A fitted model's guesses for real and hypothetical materials

ML-r²SCAN run on Mn5CP2 (Pmna), C_P + P_C antisite pair, charge: 0 finished: energy to exchange two nearby atoms = 2.3 eV
ML-r²SCAN run on Mn3Ge5 (I4/mmm), Ge_Mn + Mn_Ge antisite pair, charge: 0 finished: energy to exchange two nearby atoms = 1.6 eV